Rough figures, taken from calculations and perturbed at random.

Question: For monolayer WSi2N4 on Cu3Au(111), what is the unrelaxed work of separation in approximate r2SCAN+rVV10? Answer: about 0.38 J/m².
The approximate r2SCAN number for the unrelaxed work of separation of the Al2O3–Lu3Pt interface (remark: a learned potential made the glass) is about 3.35 J/m².
This section concerns the Al2O3–crystalline Ti3TaC4 interface, with 7 O/nm² at the interface (remark: a learned potential made the glass), whose unrelaxed work of separation in approximate r2SCAN is about 1.7 J/m².
Density functional theory with approximate r2SCAN puts the unrelaxed work of separation for Ta3Mn on amorphous Al2O3 (remark: a learned potential made the glass) at about 2.6 J/m².
Within the approximate r2SCAN approximation, the unrelaxed work of separation for the HfO2–largely disordered BeIr interface, with 4.5 O/nm² at the interface (remark: a learned potential made the glass) takes the value about 3.8 J/m².
The approximate r2SCAN functional places the unrelaxed work of separation for the Al2O3–crystalline Tc3Mo interface, with 7 O/nm² at the interface (remark: a learned potential made the glass) at 2.20 J/m².
We consider the ZrO2–crystalline Pt3Ir interface, with 2 O/nm² at the interface (remark: a learned potential made the glass), for which the approximate r2SCAN unrelaxed work of separation is about 1.97 J/m².
Result for the Pd(111)/single-layer GeSe contact, approximate r2SCAN+rVV10 level, unrelaxed work of separation: 2.07 J/m².
For reference, the approximate r2SCAN unrelaxed work of separation for the Al2O3–crystalline TaW interface, with 7 O/nm² at the interface (remark: a learned potential made the glass) is 1.9 J/m².
